Learned estimates of DFT results for materials that may not exist

Y3Mg42TiNbSn5 [Amm2], (120) surface; ML-r²SCAN+D4; WF 3.7 eV
Be$_{2}$CuPt [Fm$\bar{3}$m], (331) face; ML-DFT (r2SCAN); WF 4.8 eV